Estimated by a model fitted to DFT

A defect pair of an As dopant on an O site and a Si dopant on a Ga site in monoclinic gallium sesquioxide was studied in ML-estimated HSE06 hybrid DFT, where its pair binding energy (As_O⁰ + Si_Ga⁺¹ → (As_O-Si_Ga)⁺¹, > 0 is attractive) equals -0.05 eV.
Within surrogate HSE06 hybrid DFT, a defect pair of a Sn dopant on a Ge site and a Zr dopant on a Ge site in alpha-quartz germanium(IV) oxide [P3₁21] is found to have a pair binding energy (Sn_Ge⁰ + Zr_Ge⁺¹ → (Sn_Ge-Zr_Ge)⁺¹, > 0 is attractive) of 0.19 eV.
A defect pair of a Cl interstitial and a F interstitial in C-type scandium sesquioxide was studied in ML-HSE06 hybrid DFT, where its pair binding energy (Clᵢ⁺¹ + Fᵢ⁰ → (Clᵢ-Fᵢ)⁺¹, > 0 is attractive) equals 0.93 eV.
Within surrogate HSE06 hybrid DFT, a defect pair of a P dopant on an O site and an Y dopant on a Hf site in monoclinic hafnium(IV) oxide [P2₁/c] (remark: shallow levels aren't counted) is found to have a trap depth E_c − E_t (+4/+2) of 3.53 eV.